Estimated by a model fitted to DFT

At the ML-predicted r²SCAN+rVV10 level, Hf(0001) bonded to SiO2(001) (α-cristobalite type) (remark: this method failed a lab check: a work of adhesion's change between two substrates) shows a separation work of 3.09 J m-2.
At the ML-predicted r²SCAN+rVV10 level, the Cu3Au(110)/VTc(111) interface shows an ideal work of separation (W_sep) of 4.19 J m-2.
At the ML-predicted r²SCAN+rVV10 level, the Rh2P(111)/Nb3Te(111) interface shows an ideal work of separation (W_sep) of 3.67 J m-2.
At the ML-predicted r²SCAN+rVV10 level, the LaGa2(0001)/Rh2O3(010) interface (remark: this method failed a lab check: work of separation) shows an ideal work of separation (W_sep) of 4.21 J m-2.
At the ML-predicted r²SCAN+rVV10 level, the Al(110)/Ge(100) interface (remark: this method failed a lab check: work of separation) shows an ideal work of separation (W_sep) of 2.14 J m-2.
According to ML-predicted r²SCAN+rVV10, the CoAl(100)/In4Se3(010) interface (remark: this method failed a lab check: work of separation) has an ideal work of separation (W_sep) of 1.73 J m-2.
According to ML-predicted r²SCAN+rVV10, Fm-3m Ag(110) on Pm-3m VRh3(100) has an ideal work of separation (W_sep) of 3.01 J m-2.
At the ML-predicted r²SCAN+rVV10 level, TiAl(101) bonded to FeB-type TiSi(210) (remark: this method has passed no lab check, and failed one on pairs that react) shows a separation work of 3.04 J m-2.
According to ML-predicted r²SCAN+rVV10, the Ni2Si(100)/FeAs2(010) interface (remark: this method failed a lab check: work of separation) has an ideal work of separation (W_sep) of 2.42 J m-2.
At the ML-predicted r²SCAN+rVV10 level, the Rh2P(111)/Th3N4(0001) interface (remark: this method failed a lab check: work of separation) shows an ideal work of separation (W_sep) of 2.19 J m-2.
According to ML-predicted r²SCAN+rVV10, the SiSe2(110)/NaYS2(10-14) interface has an ideal work of separation (W_sep) of 0.24 J m-2.
At the ML-predicted r²SCAN+rVV10 level, the FePt(001)/Ba5Ta4O15(0001) interface (remark: this method failed a lab check: work of separation) shows an ideal work of separation (W_sep) of 0.26 J m-2.
According to ML-predicted r²SCAN+rVV10, the MoP(10-11)/KLaTe2(0001) interface (remark: this method failed a lab check: work of separation) has an ideal work of separation (W_sep) of 0.33 J m-2.
According to ML-predicted r²SCAN+rVV10, the NdCd(110)/Ti3InN(100) interface has an ideal work of separation (W_sep) of 2.27 J m-2.
According to ML-predicted r²SCAN+rVV10, the Ca4Bi2O(001)/Cs2PtCl6(100) interface has an ideal work of separation (W_sep) of 0.23 J m-2.
According to ML-predicted r²SCAN+rVV10, Ce(111) on LaAlO3(10−10) (rhombohedral perovskite structure) (remark: this method failed a lab check: a work of adhesion's change between two substrates) has a separation work of 1.95 J m-2.
According to ML-predicted r²SCAN+rVV10, the V2C(110)/RbTmO2(10-14) interface (remark: this method failed a lab check: work of separation) has an ideal work of separation (W_sep) of 2.02 J m-2.
At the ML-predicted r²SCAN+rVV10 level, the Hf5Si3(10-10)/TbAs(100) interface shows an ideal work of separation (W_sep) of 2.36 J m-2.
According to ML-predicted r²SCAN+rVV10, the Ti2C(100)/TaN(11-20) [P-62m] interface has an ideal work of separation (W_sep) of 3.15 J m-2.
According to ML-predicted r²SCAN+rVV10, the Rh2P(111)/Sm2O2S(01-11) interface (remark: this method failed a lab check: work of separation) has an ideal work of separation (W_sep) of 1.09 J m-2.
According to ML-predicted r²SCAN+rVV10, the Cu2GeTe3(101)/Ho2O2Se(0001) interface (remark: this method failed a lab check: work of separation) has an ideal work of separation (W_sep) of 0.57 J m-2.
At the ML-predicted r²SCAN+rVV10 level, the NiSi(001)/YCu5(0001) interface shows an ideal work of separation (W_sep) of 3.2 J m-2.
At the ML-predicted r²SCAN+rVV10 level, Fm-3m NdTe(100) on Fm-3m KBr(100) (remark: this method failed a lab check: work of separation) shows an ideal work of separation (W_sep) of 0.55 J m-2.
According to ML-predicted r²SCAN+rVV10, the B13C2(01-12)/Al4C3(0001) interface (remark: this method failed a lab check: work of separation) has an ideal work of separation (W_sep) of 2.16 J m-2.
According to ML-predicted r²SCAN+rVV10, the PtSi(101)/Cu(110) interface has an ideal work of separation (W_sep) of 2.87 J m-2.
According to ML-predicted r²SCAN+rVV10, RuAl(110) bonded to lithiophosphate-type Li3PO4(010) (remark: this method failed a lab check: a work of adhesion's change between two substrates) has a separation work of 0.79 J m-2.
At the ML-predicted r²SCAN+rVV10 level, Fm-3m CaF2(110) on P4/nmm SrTiN2(001) shows an ideal work of separation (W_sep) of 0.65 J m-2.
According to ML-predicted r²SCAN+rVV10, P63/mmc Ti2AlC(0001) on Pm-3m SrTiO3(100) (remark: this method failed a lab check: work of separation) has an ideal work of separation (W_sep) of 3.25 J m-2.
At the ML-predicted r²SCAN+rVV10 level, the InGaAs2(100) [zincblende (110)]/LiI(110) interface shows an ideal work of separation (W_sep) of 0.6 J m-2.
According to ML-predicted r²SCAN+rVV10, Im-3m Mo(110) on Pnma CaZrO3(100) (remark: this method failed a lab check: work of separation) has an ideal work of separation (W_sep) of 2.12 J m-2.
According to ML-predicted r²SCAN+rVV10, the GaP(100)/orthorhombic BaTiO3(010) interface has an ideal work of separation (W_sep) of 0.96 J m-2.
According to ML-predicted r²SCAN+rVV10, the SrNb4O6(001)/hexagonal NbN(10-10) interface has an ideal work of separation (W_sep) of 2.11 J m-2.